Machine-learning estimates, not calculations

diamond cubic Si, chlorine interstitial next to a H_i interstitial | ML-estimated HSE06 | complex binding energy with E_F at the conduction band's bottom: 1.65 eV